Learned estimates of DFT results for known or invented materials (not simulated directly)

ML-r2SCAN+rVV10 run on 1L Sb2Te3 in contact with Ag(100) finished: rigid work of separation = 0.85 J/m2
ML-r2SCAN+rVV10 run on monolayer ZrNCl on Re(0001) finished: rigid work of separation = 0.45 J/m2
ML-r2SCAN+rVV10 run on 1L PtSe2 in contact with Ag(100) finished: rigid work of separation = 0.91 J/m2
ML-r2SCAN+rVV10 run on 1L WSi2N4 in contact with Au(100) finished: rigid work of separation = 0.50 J/m2
ML-r2SCAN+rVV10 run on 1L MoSSe (S side down) in contact with Ni(100) finished: rigid work of separation = 1.79 J/m2
ML-r2SCAN+rVV10 run on 1L HfS2 in contact with Ir(111) finished: rigid work of separation = 1.37 J/m2
ML-r2SCAN+rVV10 run on monolayer GaS on WSi2(110) finished: rigid work of separation = 0.63 J/m2
ML-r2SCAN+rVV10 run on monolayer WSSe (Se side down) on Sb(01-12) finished: rigid work of separation = 0.35 J/m2
ML-r2SCAN+rVV10 run on monolayer GaS on NiSi2(110) finished: rigid work of separation = 0.31 J/m2
ML-r2SCAN+rVV10 run on 1L WSe2 in contact with Au(111) finished: rigid work of separation = 0.62 J/m2
ML-r2SCAN+rVV10 run on 1L ZrNCl in contact with WSi2(110) finished: rigid work of separation = 0.38 J/m2
ML-r2SCAN+rVV10 run on monolayer WSi2N4 on TaC(100) finished: rigid work of separation = 0.44 J/m2
ML-r2SCAN+rVV10 run on 1L GaTe in contact with Cd(0001) finished: rigid work of separation = 0.35 J/m2
ML-r2SCAN+rVV10 run on 1L Bi2Te3 in contact with RuAl(110) finished: rigid work of separation = 2.33 J/m2
ML-r2SCAN+rVV10 run on 1L Sb2Te3 in contact with MoSi2(110) finished: rigid work of separation = 1.23 J/m2
ML-r2SCAN+rVV10 run on 1L phosphorene in contact with Al(110) finished: rigid work of separation = 0.93 J/m2